Machine-learning estimates for known or invented materials (not first-principles results)

Crystal, Symmetry, Case, Method, Remark, Result
TiMoH22C20N8, C2, -, ML-r²SCAN+rVV10, -, incompressibility 14.2 GPa
Ca4Mn3InO12, Im-3m, -, ML-r²SCAN+U, -, ωp 2.27 eV
Ca2InGa6Ni10Mo2, Pn-3, -, ML-r²SCAN, -, enthalpy of formation -0.30 eV/atom
amorphous Mg59Ga41 oxide, -, -, ML-r²SCAN, a learned potential made the glass, static dielectric constant 10.7
Co3Ga2Sn2, R-3m, -, ML-r²SCAN+rVV10, -, enthalpy of formation 0.00 eV/atom
La2Ni2Li3, C2/m, -, ML-r²SCAN, -, ωp 2.86 eV
PdB2H, P2/c, (100) face, ML-RPBE, -, RPBE adsorption energy of CO -0.35 eV
ZrFeRhGe, F-43m, -, ML-r²SCAN, -, enthalpy of formation -0.51 eV/atom
Ir, Fm-3m, isolated Zr impurity, ML-r²SCAN, -, E_sol relative to the pure solute element -2.32 eV
La4VGa4Ag3Se6, P2_1, -, ML-r²SCAN, without LO-TO splitting, highest optical phonon frequency at Γ 247 cm⁻¹
Rb8Cd3SnPo3Se18, C2/c, temperature: 300, ML-r²SCAN+rVV10, -, r2SCAN-BTE orientationally averaged lattice thermal conductivity at 300 K in the isotopically pure limit 0.37 W/(m·K)
Ti, P6_3/mmc, isolated Pt impurity, ML-r²SCAN, -, E_sol relative to the pure solute element -1.80 eV
AcOsGe3, P6_3/mmc, -, ML-r²SCAN, -, predicted E_gap 0.00 eV
single-layer tungsten diselenide contacted by titanium disulfide, -, -, ML-r²SCAN+rVV10, -, work per unit area to rigidly separate the interface 0.31 J m⁻²
TaWReSc, F-43m, -, ML-r²SCAN, -, enthalpy of formation -0.05 eV/atom
MgGa2Al2O7, P2_1/m, -, ML-HSE06, -, ε∞ 3.14